Surrogate-model predictions

Pm-3m HoMg(110) on P-4m2 HgCdTe2(112) [zincblende (110)] by ML-estimated r2SCAN+rVV10 (remark: this method failed a lab check: work of separation) -> W_sep 1.92 J/m²
CoSn(10-10) on Ag(110) by ML-estimated r2SCAN+rVV10 -> W_sep 2.55 J/m²
Ag2F(01-11) on CuAu(001) by ML-estimated r2SCAN+rVV10 -> W_sep 2.31 J/m²
YAg(110) on Ti2AlN(0001) by ML-estimated r2SCAN+rVV10 -> W_sep 3 J/m²
Pm-3m NbIr3(110) on Pnma Bi2S3(100) by ML-estimated r2SCAN+rVV10 (remark: this method failed a lab check: work of separation) -> W_sep 2.31 J/m²
fcc Co(111) on TaC(100) by ML-estimated r2SCAN+rVV10 -> W_sep 3.11 J/m²
film of Cu3Au(111) on YB6(111) (calcium hexaboride structure) by ML-estimated r2SCAN+rVV10 (remark: this method has passed no lab check, and failed one on pairs that react) -> W_sep 1.9 J/m²
NbP(001) on AlInAs2(100) [zincblende (110)] by ML-estimated r2SCAN+rVV10 (remark: this method failed a lab check: work of separation) -> W_sep 2.72 J/m²
Pd4S(100) on hexagonal GaN(11-20) by ML-estimated r2SCAN+rVV10 (remark: this method failed a lab check: work of separation) -> W_sep 2.41 J/m²
Cmce Ga(100) on I41/a CaZnF4(112) by ML-estimated r2SCAN+rVV10 (remark: this method failed a lab check: work of separation) -> W_sep 0.49 J/m²
LuRh2(100) on Cu3TaS4(100) by ML-estimated r2SCAN+rVV10 (remark: this method failed a lab check: work of separation) -> W_sep 2.12 J/m²
NbGa3(001) on NiSi(001) by ML-estimated r2SCAN+rVV10 -> W_sep 2.94 J/m²